Estimates for ideal, clean interfaces

Crystal  Theory  Remark  W_sep [J m-2]
body-centered cubic Nb(110) grown on monoclinic Sc2Si2O7(110)  ML-r2SCAN+rVV10  this method failed a lab check: work of separation  1.6
tetragonal TaMoN(001) grown on wolframite-type ZnWO4(111)  ML-r2SCAN+rVV10  this method failed a lab check: work of separation  1.2
monoclinic HfS3(001) grown on tetragonal Sr3Ti2O7(001)  ML-r2SCAN+rVV10  -  0.4
cubic SrTiO3(100) grown on orthorhombic CoAsS(010)  ML-r2SCAN+rVV10  -  0.8